Compound & Symmetry & Case & Functional & Remark & Result \\
\hline
TiSi2/ZnO (10-10) & - & - & ML-DFT (r2SCAN) & - & areal energy density of the interface -0.30 J/m^2 \\
(0001)-oriented Lu2Tc3P surface & P63/mmc & - & ML-BEEF-vdW, on RPBE's structures & - & energy of adsorption Ead of hydrogen at the BEEF-vdW level -0.63 eV \\
Sc2Al4Si3Br6 & P21/m & - & ML-r2SCAN+rVV10 & without LO-TO splitting & highest Γ-point phonon frequency 501 cm⁻¹ \\
Ra2NdTaO6 & Fm-3m & - & ML-DFT (r2SCAN) & - & bulk modulus 140 GPa \\
Pb4AsS2 & Cmcm & (001) surface & ML-r2SCAN+rVV10 & - & work function φ 3.98 eV \\
(230)-oriented SrZn3Te4 surface & Pmn21 & - & ML-RPBE & - & ΔE_H (RPBE) 1.38 eV \\
Ca5InAl5 & P321 & - & ML-DFT (r2SCAN) & - & plasma energy 2.35 eV \\
(11-1)-oriented Sr3MgGe2O8 surface & C2/c & - & ML-DFT (r2SCAN) & - & VBM depth below vacuum 5.01 eV \\
Ru(0001) on LiNbO3(11−20) (lithium niobate structure) & - & - & ML-r2SCAN+rVV10 & this method failed a lab check & W_sep 1.63 J/m^2 \\
amorphous Si75Ti15La10 oxynitride with 39% N & - & - & ML-DFT (r2SCAN) & a learned potential made the glass & ΔE_form -2.24 eV atom⁻¹ \\
junction between In0.6875Al0.3125As0.625P0.375 and AlSb0.375As0.625 (substrate: InP(001)) & - & - & ML-HSE06+SOC & this method failed a lab check & conduction band offset ΔEc (positive if lower in In0.6875Al0.3125As0.625P0.375) 0.40 eV \\
RhBi/AlP (110) & - & - & ML-DFT (r2SCAN) & - & areal energy density of the interface 0.56 J/m^2 \\
a-Mg46Te23Se31 & - & - & ML-DFT (r2SCAN) & a learned potential made the glass & static k value 12.6 \\
a-(Bi2O3)0.493(PbO)0.313(ZnO)0.194 & - & - & ML-r2SCAN with HSE06's shift & a learned potential made the glass; this method failed a lab check & estimated Tauc gap 2.90 eV \\
monolayer MoSe2 on Ir(110) & - & - & ML-r2SCAN+rVV10 & - & unrelaxed work of adhesion 1.62 J/m^2 \\
a-(SnO2)0.667(In2O3)0.258(ZnO)0.075 & - & - & ML-r2SCAN+rVV10 & a learned potential made the glass & per-atom formation energy -1.75 eV atom⁻¹ \\
Lu2Si2O7 & P-1 & (100) surface, from the bulk band edges & ML-hybrid DFT (HSE06) & - & VBM depth below vacuum 8.52 eV \\
Rb2EuMgBi2 & P-4m2 & - & ML-hybrid DFT (HSE06) & - & estimated VBM–CBM gap 0.98 eV \\
(11-2)-oriented LiYO2 surface & P2/m & - & ML-DFT (r2SCAN) & - & VBM depth below vacuum 4.98 eV \\
MoTe2 monolayer contacted by PtTe & - & - & ML-r2SCAN+rVV10 with HSE06 band edges & this method failed a lab check & Schottky barrier to the conduction band 0.96 eV \\
(100)-oriented Ni5PtV12O36 surface & C2/m & - & ML-DFT (r2SCAN) & - & VBM depth below vacuum 6.21 eV \\
amorphous B22C43N20H15 at 3.148 g/cm³ & - & - & ML-DFT (r2SCAN) & a learned potential made the glass & static k value 8.9 \\
Pd(111) on CdF2(110) (fluorite structure) & - & - & ML-r2SCAN+rVV10 & this method failed a lab check & W_sep 1.08 J/m^2 \\
Ag8As7Se9 & P1 & - & ML-hybrid DFT (HSE06) & - & estimated VBM–CBM gap 0.08 eV \\